amorphous WO3/P2O5-doped SrO (11.6 mol% WO3 and 5.3 mol% P2O5) by ML-DFT (r2SCAN) (remark: a learned potential made the glass) → static dielectric constant 12.7
amorphous Ge42Se51S7 by ML-DFT (r2SCAN) (remark: a learned potential made the glass) → static dielectric constant 14.1
amorphous Zn79Ni11Sn7Ga3 oxide by ML-DFT (r2SCAN) (remark: a learned potential made the glass) → static dielectric constant 12.9
amorphous TiO2-ZrO2-Ta2O5 (molar ratio 58.9:30:11.1) by ML-DFT (r2SCAN) (remark: a learned potential made the glass) → static dielectric constant 25.7
amorphous Hf70N21O9 at 2.441 g/cm³ by ML-DFT (r2SCAN) (remark: a learned potential made the glass) → static dielectric constant 17.1
amorphous Al40Hf31Si29 oxide by ML-DFT (r2SCAN) (remark: a learned potential made the glass) → static dielectric constant 9.5
amorphous HfO2-Y2O3-La2O3 (molar ratio 73.4:23.4:3.2) by ML-DFT (r2SCAN) (remark: a learned potential made the glass) → static dielectric constant 19.6
amorphous Se52Te27Sn21 by ML-DFT (r2SCAN) (remark: a learned potential made the glass) → static dielectric constant 21.8
amorphous Nb2O5-B2O3-WO3 (molar ratio 69.8:18.9:11.3) by ML-DFT (r2SCAN) (remark: a learned potential made the glass) → static dielectric constant 17.9
amorphous H89Ti11 oxynitride with 5% N by ML-DFT (r2SCAN) (remark: a learned potential made the glass) → static dielectric constant 8.5
amorphous Pb40P33Zr27 oxide by ML-DFT (r2SCAN) (remark: a learned potential made the glass) → static dielectric constant 15.6
amorphous N54B46 (mass density 3.486 g cm⁻³) by ML-DFT (r2SCAN) (remark: a learned potential made the glass) → static dielectric constant 8.2
amorphous Ge42As24Te22S12 by ML-DFT (r2SCAN) (remark: a learned potential made the glass) → static dielectric constant 23.1
amorphous Na2O-P2O5-Y2O3 (molar ratio 57:25:18) by ML-DFT (r2SCAN) (remark: a learned potential made the glass) → static dielectric constant 8.8
amorphous Y2O3-SiO2-SrO (molar ratio 37:49.3:13.7) by ML-DFT (r2SCAN) (remark: a learned potential made the glass) → static dielectric constant 12.6
amorphous Si63Li23Fe14 oxide by ML-DFT (r2SCAN) (remark: a learned potential made the glass) → static dielectric constant 5.72
amorphous Te41Ge31S28 by ML-DFT (r2SCAN) (remark: a learned potential made the glass) → static dielectric constant 16.0
amorphous Si26Sb16P53Te5 by ML-DFT (r2SCAN) (remark: a learned potential made the glass) → static dielectric constant 15.7
amorphous Se45Si31Ge24 by ML-DFT (r2SCAN) (remark: a learned potential made the glass) → static dielectric constant 11.6
amorphous In2O3-ZrO2-SnO2 (molar ratio 44.9:27.5:27.5) by ML-DFT (r2SCAN) (remark: a learned potential made the glass) → static dielectric constant 17.2
amorphous SiO2-La2O3-CaO-Al2O3 (molar ratio 75.3:7.9:12.4:4.5) by ML-DFT (r2SCAN) (remark: a learned potential made the glass) → static dielectric constant 7.6
amorphous As47Se36Ge17 by ML-DFT (r2SCAN) (remark: a learned potential made the glass) → static dielectric constant 12.3
amorphous SiO0.98N0.68 by ML-DFT (r2SCAN) (remark: a learned potential made the glass) → static dielectric constant 5.68
amorphous Al2O3-BaO (27.6 mol% BaO, balance Al2O3) by ML-DFT (r2SCAN) (remark: a learned potential made the glass) → static dielectric constant 9.3
amorphous Si43Se32S25 by ML-DFT (r2SCAN) (remark: a learned potential made the glass) → static dielectric constant 6.48
amorphous Al2O3-HfO2-Nb2O5 (molar ratio 35.4:46.2:18.5) by ML-DFT (r2SCAN) (remark: a learned potential made the glass) → static dielectric constant 15.1
amorphous ZnO-In2O3-HfO2 (molar ratio 50.9:18.3:30.8) by ML-DFT (r2SCAN) (remark: a learned potential made the glass) → static dielectric constant 16.4
amorphous Zr47Ge29W24 by ML-DFT (r2SCAN) (remark: a learned potential made the glass) → static dielectric constant 18.6
amorphous Ge56Se25As19 by ML-DFT (r2SCAN) (remark: a learned potential made the glass) → static dielectric constant 21.2
amorphous Nb2O5-K2O-P2O5-SiO2 (molar ratio 71.2:10.6:10.6:7.7) by ML-DFT (r2SCAN) (remark: a learned potential made the glass) → static dielectric constant 17.7
amorphous Zr0.67B0.33O0.36N0.98 by ML-DFT (r2SCAN) (remark: a learned potential made the glass) → static dielectric constant 23.7
amorphous Ti55Pb45 oxide by ML-DFT (r2SCAN) (remark: a learned potential made the glass) → static dielectric constant 26.9